Properties predicted by machine learning for possibly hypothetical materials (not first-principles results):

Calculations on Ta2Fe3SiNi3S12 (Pbam) with ML-r2SCAN yield an interband ε2 (0.5 eV) of 12.3.